Q: What does ML-r²SCAN give for RhBi on 3C-SiC(110)?
A: The interfacial energy σ is 1.5 J m-2.

Task: estimate the ML-r²SCAN result for Zr3Au on AlGaN2(000-1).
Answer: interfacial energy σ -0.6 J m-2

Q: What does ML-r²SCAN give for aluminum phosphide (001) with a TiRu overlayer?
A: The interfacial energy σ is 1.2 J m-2.

Q: What does ML-r²SCAN give for cadmium selenide (000-1) with a hafnium monosilicide overlayer?
A: The interfacial energy σ is 0.1 J m-2.

Q: What does ML-r²SCAN give for zinc sulfide (001) with a Ta<sub>3</sub>Sn overlayer?
A: The interfacial energy σ is 0.7 J m-2.

Q: What does ML-r²SCAN give for gallium nitride (10-10) with a Pd<sub>3</sub>Pb overlayer?
A: The interfacial energy σ is 1.5 J m-2.

Task: estimate the ML-r²SCAN result for Au3Cu on InAlP2(001).
Answer: interfacial energy σ 0.5 J m-2

Q: What does ML-r²SCAN give for gallium arsenide (001) with a ScRh overlayer?
A: The interfacial energy σ is 0.6 J m-2.

Q: What does ML-r²SCAN give for Mo3Si on InAs(110)?
A: The interfacial energy σ is 1.6 J m-2.

Task: estimate the ML-r²SCAN result for aluminum nitride (10-10) with an Yb<sub>3</sub>Si<sub>5</sub> overlayer.
Answer: interfacial energy σ 1.9 J m-2

Task: estimate the ML-r²SCAN result for Ni4B3 on β-Ga2O3(010).
Answer: interfacial energy σ 1.7 J m-2

Task: estimate the ML-r²SCAN result for V3Pd on Si(110), with segregated P.
Answer: interfacial energy σ -0.1 J m-2

Q: What does ML-r²SCAN give for InGaP<sub>2</sub>(110) with a Nb<sub>3</sub>Se<sub>4</sub> overlayer?
A: The interfacial energy σ is 0.7 J m-2.

Task: estimate the ML-r²SCAN result for Ga<sub>2</sub>AsP(001) with a ScGa<sub>2</sub> overlayer.
Answer: interfacial energy σ 0.4 J m-2

Task: estimate the ML-r²SCAN result for germanium(110) with a cobalt aluminide overlayer.
Answer: interfacial energy σ 1.3 J m-2

Q: What does ML-r²SCAN give for cadmium telluride (110) with a scandium dihydride overlayer?
A: The interfacial energy σ is 0.3 J m-2.

Q: What does ML-r²SCAN give for gallium phosphide (001) with an ErPt<sub>2</sub> overlayer?
A: The interfacial energy σ is 0.4 J m-2.

Q: What does ML-r²SCAN give for Cd<sub>2</sub>SeTe(001) with a Ru<sub>2</sub>Si overlayer?
A: The interfacial energy σ is 1.3 J m-2.

Q: What does ML-r²SCAN give for gallium antimonide (110) with a WRh<sub>3</sub> overlayer?
A: The interfacial energy σ is 0.4 J m-2.

Q: What does ML-r²SCAN give for Cd<sub>2</sub>SeTe(110) with a V<sub>3</sub>Rh overlayer?
A: The interfacial energy σ is 1.2 J m-2.

Task: estimate the ML-r²SCAN result for zinc sulfide (110) with a Hf<sub>2</sub>Pd overlayer.
Answer: interfacial energy σ 0.0 J m-2

Task: estimate the ML-r²SCAN result for indium phosphide (110) with a CaSn<sub>3</sub> overlayer.
Answer: interfacial energy σ 0.0 J m-2

Task: estimate the ML-r²SCAN result for silicon(001) with a scandium monogermanide overlayer, with interfacial Ga.
Answer: interfacial energy σ 0.6 J m-2

Task: estimate the ML-r²SCAN result for AlGaAs<sub>2</sub>(001) with a VPt overlayer.
Answer: interfacial energy σ 0.8 J m-2